{"compound": "crystalline Zr3MoC4 on amorphous HfO2", "method": "ML-DFT (r2SCAN)", "remark": "a learned potential made the glass", "unrelaxed work of adhesion [J/m2]": 1.80}